Properties predicted by machine learning.

orthorhombic Zr2Si5TeS16 (Pmm2) was studied in ML-r2SCAN with spin–orbit coupling, where its valence spin splitting coefficient α equals 0.077 eV Å.
Mo3Ru5S16 (P1) (at 300 K) was studied in ML-r2SCAN+rVV10, where its heat capacity weighted anharmonic linewidth percent of frequency equals 0.5.
cubic CuYAuSn (F-43m) was studied in ML-r2SCAN, where its reflectance (633 nm) equals 67 %.
Ba5Sb3F (I4/mcm) was studied in ML-r2SCAN with spin–orbit coupling, where its valence spin splitting coefficient α equals 0.000 eV Å.
Within ML-r2SCAN, monoclinic HfCr3O6 (C2/m) is found to have a cohesive energy of 6.1 eV/atom.
monoclinic AlAg3Sn2 (C2/m) was studied in ML-r2SCAN, where its wavelength (dip in reflectance) equals 548 nm.
Within ML-r2SCAN, CsRb2Te3Ru3O18 (Pbca) is found to have a distance to the next conduction band of its spin of 0.0 eV.
Within ML-r2SCAN, tetragonal SrSc2Pd9 (P4_1) is found to have a reflectance (450 nm) of 55 %.
Within ML-r2SCAN, rhombohedral MgNb4N4 (R-3m) is found to have a width of hyperbolic range of 0.00 eV.
Within ML-r2SCAN, trigonal Ca15B2As14O39 (P3_121) (300 K) is found to have a heat capacity weighted anharmonic linewidth percent of frequency of 4.3.
monoclinic Bi(HMoO3)(MoO3) (Cc) was studied in ML-r2SCAN+rVV10 and r2SCAN, where its largest harvesting figure equals 10.7 GPa.
trigonal SrCa2Te3 (P-3m1) (300 K) was studied in ML-r2SCAN+rVV10, where its isochoric heat capacity equals 1.2 MJ/(m³ K).